ML estimates for known or invented materials (not calculations):

Calculations on O_Mg in Ge1 Mg1 O6 W1 in P-31c, #163 (defect formation energy minimized over growth conditions) with ML-r2SCAN with HSE06 band edges (remark: further charges may be stable) yield a formation energy with Fermi level in mid gap of 3.86 eV.

Calculations on a neutral Au vacancy in Sc2Au2Sn in P4/mbm (Au-rich) with ML-r²SCAN yield a formation energy of 1.45 eV.

Calculations on As4 Be1 Mg1 Si2 in I-4, #82 with ML-r²SCAN yield a mean lattice thermal conductivity with one isotope of each element at 300 K by the Boltzmann equation in r2SCAN of 33 W/(m K).

With ML-r2SCAN+U, we obtain for NbV3O4(AsO4)4 in I4 a formation energy of -1.90 eV per atom.

With ML-r2SCAN+rVV10 on a learned potential's paths, we obtain for V_Cs migration in Cs1 Er1 S2 in P6₃/mmc, #194 (ion charge: 1, path: the easiest) a migration barrier of 0.50 eV.

Calculations on Ba1 F2 Hg1 O2 Pb1 in Cm, #8 with ML-HSE yield an estimated band gap of 3.63 eV.

Calculations on Ag2 Cu7 Pd3 in R-3m, #166 with ML-r²SCAN yield a formation energy of -0.03 eV per atom.

Calculations on double-layer SrAsSe₃ with ML-r2SCAN+rVV10 (remark: this method failed a lab check) yield a work of separation of 0.272 J/m².

Calculations on Hg1 K2 S4 Sn1 in P4/nbm, #125 with ML-r2SCAN+rVV10 yield a bulk modulus of 27.7 GPa.

With ML-r2SCAN with HSE06 band edges, we obtain for Ce_Zn in S1 Se1 Zn2 in P3m1, #156 (remark: further charges may be stable) a transition level above valence band (0/-1) of 2.90 eV.

With ML-r²SCAN, we obtain for In6Ti3MoO18 in P1 a bulk modulus of 162 GPa.

With ML-r²SCAN, we obtain for the Nb₃Ga–Al₂O₃ interface (remark: a learned potential made the glass) a unrelaxed work of separation of 1.62 J/m².

Calculations on Ag1 Gd1 S2 in P4₁2₁2, #92 with ML-r²SCAN yield an electron effective mass of 1.86 electron masses.

Calculations on MgS0.3125Te0.6875/MgTe on InSb(001) with ML-HSE06 + SOC (remark: this method failed a lab check) yield a hole barrier from the first layer into the second of 0.04 eV.

With ML-r2SCAN+rVV10, we obtain for Cu6 K1 Na1 S4 (01-12) in P-3m1, #164 (from the bulk band edges) an ionization energy of 4.40 eV.

With ML-r2SCAN+rVV10, we obtain for a cubic SrTiO₃(100)/cubic SiGe(110) junction (remark: this method failed a lab check) a work of separation of 1.22 J/m².